Properties predicted by machine learning for possibly hypothetical materials:

ML-r²SCAN+rVV10 with HSE06 band edges run on Hf3Zr6Ni8Bi6Sb6Rh4 (P-1), Ba on Bi's site, in the growth that favours it most (remark: further charges may be stable) finished: formation energy (E_F = E_g/2) = 2.68 eV